# ML estimates

HfSnTe4 (Cmc21) | ML-HSEsol | static dielectric constant κ 15.8
LaPdCrO6 (P-31c) | ML-DFT-r2SCAN | static dielectric constant κ 30.1
CuF4 (C2/c) | ML-r2SCAN+U+rVV10 and HSE06 | static dielectric constant κ 6.38
Ag3BV2O8 (C2/c) | ML-r2SCAN+U and HSE06 | static dielectric constant κ 11.0
NaBr (Ibca) | ML-DFT-r2SCAN | static dielectric constant κ 5.79
LiCuAlBS4 (Pc) | ML-r2SCAN and r2SCAN+rVV10 | static dielectric constant κ 7.5
SiSnTe2S2 (I422) | ML-r2SCAN and r2SCAN+rVV10 | static dielectric constant κ 11.5
LaSnSbO6 (P312) | ML-DFT-r2SCAN | static dielectric constant κ 13.3